Approximate values: calculated results with some random noise added.

For the B-for-Si substitution at plane 3, site 5 (4-fold coordinated by Si) in wide sample 6 of the a-Ti0.50Si0.50-on-Si contact, the approximate HSE06 + spin-orbit coupling n-SBH change is 0.2 eV.
We report the approximate HSE06 (VASP, unrelaxed, k points: 4) n-SBH change for the Ga-on-Si defect in atomic layer 3 (site 3, next to 4 Si atoms) of the Si/amorphous Ni0.50Si0.50 junction, sample 4 as 0.36 eV.
For a-Ti0.50(Si,Ge)0.50/Si0.5Ge0.5 contact sample #4 with Si-site P (plane 1, site #1, neighbors 2 × Ti, 1 × Ge, 3 × Si), the approximate HSE06 + spin-orbit coupling n-SBH change is about -0.1 eV.
Approximate HSE06 + spin-orbit coupling | As for Si in plane 1 (site 1, with 1 Ge and 3 Si as neighbours) at a contact of amorphous Ti0.33(Si,Ge)0.67 on Si0.5Ge0.5, sample 3 | n-SBH change | -0.33 eV
